Surrogate-model predictions

I41md NbP(001) on P-421c Pd4S(100); ML-estimated r²SCAN+rVV10; work of separation per unit area: 4.26 J m⁻²
I4/mmm Y2BiO2(101) on Pm-3n Nb3Te(100); ML-estimated r²SCAN+rVV10; work of separation per unit area: 2.02 J m⁻²
α-W (100) on trigonal Ta2C (01-11); ML-estimated r²SCAN+rVV10; work of separation per unit area: 5.49 J m⁻²
cubic LaMg2 (100) on trigonal HfS2 (0001); ML-estimated r²SCAN+rVV10 (remark: this method failed a lab check: work of separation); work of separation per unit area: 1.26 J m⁻²
monoclinic Li3TaO4 (001) on cubic SrF2 (110); ML-estimated r²SCAN+rVV10; work of separation per unit area: 0.96 J m⁻²
P41212 SiO2(001) on Pnma Sr3GeO(010); ML-estimated r²SCAN+rVV10; work of separation per unit area: 2.99 J m⁻²
face-centered cubic Pd (110) on monoclinic MgV2O6 (001); ML-estimated r²SCAN+rVV10 (remark: this method failed a lab check: work of separation); work of separation per unit area: 1.11 J m⁻²
Cmcm Al2TiO5(010) on Fm-3m SrCl2(110); ML-estimated r²SCAN+rVV10; work of separation per unit area: 0.65 J m⁻²